Rough figures, taken from calculations and perturbed at random.

Our approximate r²SCAN with hybrid band edges estimate of the conduction band offset (Y0.9Hf0.1O1.55 minus InAs) for a-Y0.9Hf0.1O1.55/InAs (remark: a learned potential made the glass; this method failed its lab check) is 3.33 eV.
The n-type Schottky barrier height that approximate r²SCAN+rVV10 with HSE06 band edges assigns to Ni2Si(100) (Pnma) on a SrWO4(112) (I41/a) substrate (remark: this method failed a lab check: a barrier's change between two metals on one substrate) is 1.08 eV.
Density functional theory with approximate r²SCAN with hybrid band edges puts the conduction band offset (P2O5 minus 3C-SiC) for a-P2O5/3C-SiC (remark: a learned potential made the glass; this method failed its lab check) at 4.26 eV.
The value we adopt for the approximate r²SCAN with hybrid band edges conduction band offset (B0.7Nb0.3O1.8 minus 4H-SiC) of amorphous B0.7Nb0.3O1.8 on 4H-SiC (remark: a learned potential made the glass; this method failed a lab check: barrier for electrons) is 0.47 eV.
The short answer is that the approximate r²SCAN with HSE06 band edges n-type Schottky barrier height for a film of YRh5 on Ge(001) (remark: this method failed its lab check) is about 0.39 eV.
With the approximate r²SCAN with HSE06 band edges functional, the n-type Schottky barrier height for a film of YTe on ZnTe(110) (remark: this method failed its lab check) works out to 1.15 eV.
Q: What is the approximate r²SCAN+rVV10 with HSE06 band edges n-type Schottky barrier height for Sn(110) (I41/amd) on a GeSe(100) (Pnma) substrate (remark: this method failed a lab check: a barrier's change between two metals on one substrate)? A: 1.1 eV.
With approximate r²SCAN+rVV10 with HSE06 band edges, the n-type Schottky barrier height for Pm-3m ScAl3(111) on I4/mmm Ba2HfS4(001) (remark: this method failed a lab check: a barrier's change between two metals on one substrate) is about -0.19 eV.
Based on approximate r²SCAN with HSE06 band edges, the n-type Schottky barrier height for a film of Os on AlN(10-10) (remark: this method failed its lab check) is estimated at about 3.01 eV.
When a film of Sc5Si3 on Si(110), with interfacial Cl (remark: this method failed its lab check) is treated with approximate r²SCAN with HSE06 band edges, the n-type Schottky barrier height is about 0.42 eV.
System: R3m NiS(11-20) on I-42d ZnCN2(110) (remark: this method failed a lab check: a barrier's change between two metals on one substrate); functional: approximate r²SCAN+rVV10 with HSE06 band edges; n-type Schottky barrier height: 3.33 eV.
System: Au(111) on ilmenite-type MgTiO3(0001); functional: approximate r²SCAN+rVV10 with HSE06 band edges; n-type Schottky barrier height: 3.41 eV.
For the n-type Schottky barrier height of a film of Re on AlN(0001) (remark: this method failed its lab check), approximate r²SCAN with HSE06 band edges yields about 2.4 eV.
In the case of a film of LaRh2 on SiGe(001) (remark: this method failed its lab check), the n-type Schottky barrier height from approximate r²SCAN with HSE06 band edges is about 0.7 eV.
